Predictions of a model fitted to DFT:

crystal & theory & remark & Young modulus [GPa] \\
\hline
77.5SnO$_2$-17.8WO$_3$-4.7In$_2$O$_3$ glass (mol%) & ML-r2SCAN+rVV10 & a learned potential made the glass & 108 \\
Fe$_{71}$B$_8$Te$_{11}$Co$_{10}$ glass & ML-r2SCAN & a learned potential made the glass; the modulus is about 15% above a fully relaxed glass's & 112 \\
amorphous Si49H22Sc19N10 at 2.510 g/cm³ & ML-r2SCAN+rVV10 & a learned potential made the glass & 122 \\
50ZnO-42SnO$_2$-8ZrO$_2$ glass (mol%) & ML-r2SCAN+rVV10 & a learned potential made the glass & 116 \\
Fe$_{65}$B$_{12}$Zr$_{11}$P$_{12}$ glass & ML-r2SCAN & a learned potential made the glass; the modulus is about 15% above a fully relaxed glass's & 146 \\
amorphous Si55Al34Ga11 oxide & ML-r2SCAN+rVV10 & a learned potential made the glass & 82 \\
amorphous C48H26Si26 at 1.795 g/cm³ & ML-r2SCAN+rVV10 & a learned potential made the glass & 100 \\
Fe$_{79}$B$_{16}$Nb$_5$ glass & ML-r2SCAN & a learned potential made the glass; the modulus is about 15% above a fully relaxed glass's & 163 \\
Hf$_{0.64}$Al$_{0.24}$Ba$_{0.12}$O$_{0.704}$N$_{0.704}$ glass & ML-r2SCAN+rVV10 & a learned potential made the glass & 131 \\
amorphous Si76B24 oxide & ML-r2SCAN+rVV10 & a learned potential made the glass & 51.5 \\
Ge$_{25}$As$_{18}$S$_{23}$Se$_{34}$ glass & ML-r2SCAN+rVV10 & a learned potential made the glass & 18.7 \\
Hf$_{0.87}$Sr$_{0.13}$O$_{1.203}$N$_{0.445}$ glass & ML-r2SCAN+rVV10 & a learned potential made the glass & 138 \\
79TiO$_2$-21SiO$_2$ glass (mol%) & ML-r2SCAN+rVV10 & a learned potential made the glass & 103 \\
38Nb$_2$O$_5$-33Ta$_2$O$_5$-29La$_2$O$_3$ glass (mol%) & ML-r2SCAN+rVV10 & a learned potential made the glass & 77 \\
66.3SiO$_2$-16.3B$_2$O$_3$-17.4SrO glass (mol%) & ML-r2SCAN+rVV10 & a learned potential made the glass & 51.3 \\
amorphous Zn45Si29Ta18Ga8 oxide & ML-r2SCAN+rVV10 & a learned potential made the glass & 82 \\
amorphous Fe40P18Co36Si6 & ML-r2SCAN & a learned potential made the glass; the modulus is about 15% above a fully relaxed glass's & 161 \\
amorphous In60Ge35Mg5 oxide & ML-r2SCAN+rVV10 & a learned potential made the glass & 98 \\
amorphous Al41Mo40Y19 oxide & ML-r2SCAN+rVV10 & a learned potential made the glass & 82 \\
28.5Ta$_2$O$_5$-35.8SiO$_2$-31.8ZnO-4In$_2$O$_3$ glass (mol%) & ML-r2SCAN+rVV10 & a learned potential made the glass & 83 \\
Sb$_8$Te$_{77}$Se$_{15}$ glass & ML-r2SCAN+rVV10 & a learned potential made the glass & 19.0 \\
45.1HfO$_2$-39.3ZrO$_2$-15.6Al$_2$O$_3$ glass (mol%) & ML-r2SCAN+rVV10 & a learned potential made the glass & 147 \\
Ge$_{18}$Ga$_{82}$ glass & ML-r2SCAN+rVV10 & a learned potential made the glass & 70 \\
H$_{47}$Si$_{16}$N$_{22}$C$_{15}$ glass (ρ = 2.212 g/cm³) & ML-r2SCAN+rVV10 & a learned potential made the glass & 122 \\